# Surrogate-model predictions for materials that may not exist

Calculations on amorphous Pd55Te34Y11 oxynitride with 20% N with ML-r²SCAN (remark: a learned potential made the glass) yield an E_form of -1.46 eV per atom.
With ML-r2SCAN with HSE06 band edges, we obtain for HfNi2Ga/gallium nitride (0001) (remark: this method failed a lab check) a Schottky barrier to the conduction band of 0.59 eV.
With ML-r²SCAN, we obtain for monoclinic Gd2Si2O7 [C2/m, #12] an ε(0) of 9.7.
Calculations on NiHfO3 [R-3] with ML-r2SCAN+U (remark: without LO-TO splitting) yield a highest Γ-point phonon frequency of 685 cm-1.
With ML-r²SCAN, we obtain for Sr2LaAu6 [P6/mmm] a bulk elastic modulus of 65 GPa.
Calculations on triclinic Cd3In2Ge3P8 [P1, #1] with ML-r2SCAN+rVV10, quasi-harmonic to first order yield a mean linear thermal expansion coefficient at 300 K from r2SCAN of 5.3 ppm/°C.
With ML-HSE06, we obtain for F on Te's site in Ag2HgSiTe2Se2 [C2] (remark: further charges may be stable) an acceptor level (0/-1) above E_v of 0.92 eV.
With ML-r2SCAN+rVV10 with HSE06 band edges, we obtain for P63/mmc Nb2GaC(0001) on P63/mmc MoSe2(0001) (remark: this method failed a lab check) a Schottky barrier to the conduction band of 0.57 eV.